Surrogate-model predictions

Within ML-r2SCAN+rVV10, Zr3Te(110) [I-4] grown on LiPb(01-12) [R-3m] is found to have a work of separation of 2.23 J/m².
Within ML-r2SCAN+rVV10, Pnma Ir3Si4(100) on Fd-3m SrPd2(100) is found to have a work of separation of 3.24 J/m².
RbHoS2(0001) [R-3m] grown on Na2Se(111) [Fm-3m] was studied in ML-r2SCAN+rVV10, where its work of separation equals 0.48 J/m².
LaFeO3(100) [Pnma] grown on Sr3V2O8(01-12) [R-3m] was studied in ML-r2SCAN+rVV10, where its work of separation equals 1.46 J/m².